| crystal | space group | functional | elastic modulus c12 [GPa] |
|---|---|---|---|
| V2Pt9In | P4/mmm | ML-DFT-r2SCAN | 195 |
| Ac3Si2 | P4/mbm | ML-DFT-r2SCAN | 31 |
| C8H10Br2MnN4O2 | C2/c | ML-r²SCAN+rVV10 | 13 |
| Na4O5S | P-1 | ML-DFT-r2SCAN | 30 |
| AgMo2S15Tl6 | C2/m | ML-r²SCAN+rVV10 | 19 |
| chalcopyrite MgSb2Sn | - | ML-r²SCAN+rVV10 | 36 |
| SmBaCa4H4 | Pmn21 | ML-DFT-r2SCAN | 17 |
| CuNi4 | I4/m | ML-DFT-r2SCAN | 133 |
| MnRhRu | Cm | ML-DFT-r2SCAN | 139 |
| AuCo9Fe2 | P4/mmm | ML-DFT-r2SCAN | 166 |
| BaIr3Sr | Cmcm | ML-DFT-r2SCAN | 68 |
| Bi2MnO6Sr | P1 | ML-r²SCAN+U | 60 |
| HfPt3Sc2 | Immm | ML-DFT-r2SCAN | 129 |
| LaO4RhSr | I4mm | ML-DFT-r2SCAN | 75 |
| IrNiZr2 | Pmn21 | ML-DFT-r2SCAN | 152 |
| NaC2O3N2H3 | P21/m | ML-DFT-r2SCAN | 20 |
| CoGe2S4 | C2 | ML-DFT-r2SCAN | 21 |
| NbRu4Zr5 | P4/mmm | ML-DFT-r2SCAN | 101 |
| AlFe2O | P3m1 | ML-DFT-r2SCAN | 100 |
| Ag2HgSSe3Si | Cm | ML-DFT-r2SCAN | 32 |
| La2SnO4 | Cmce | ML-DFT-r2SCAN | 50 |
| Co3HoNi2 | P6/mmm | ML-DFT-r2SCAN | 128 |
| Ba5K2O18PtTa4 | P-1 | ML-DFT-r2SCAN | 57 |
| La4RhPt3 | Pmm2 | ML-DFT-r2SCAN | 73 |
| AlTa3 | Cmcm | ML-DFT-r2SCAN | 137 |
| AgB2F8Tl | P-3 | ML-DFT-r2SCAN | 14 |
| Ca6GaHg2 | Fmmm | ML-DFT-r2SCAN | 18 |
| AsIrO6Sc | P312 | ML-PBEsol+U | 172 |
| Co7FeGa6Ti2 | P63/mmc | ML-DFT-r2SCAN | 122 |
| CdNiO8Pt6 | Cm | ML-DFT-r2SCAN | 145 |
| BCo2SiY | R32 | ML-DFT-r2SCAN | 111 |
| Cu4S5 | P4/n | ML-r²SCAN+rVV10 | 60 |